Crystal & Space group & System & Method & IP [eV] \\
\hline
La2GdCr3O9 & I-4 & (100) surface, from the bulk band edges & ML-r2SCAN+U & 4.98 \\